ordered Mg₀.₇₅Cd₀.₂₅O in Pmn2₁
functional: ML-r2SCAN meta-GGA
remark: without LO-TO splitting
highest-frequency Γ mode without LO–TO splitting: 581 cm⁻¹